Estimates for ideal, clean interfaces

When tetragonal Pt2Si(100) on a MAX-phase Ti2GaN(0001) substrate is calculated with estimated r2SCAN+rVV10, the work of separation is 4.8 J m⁻².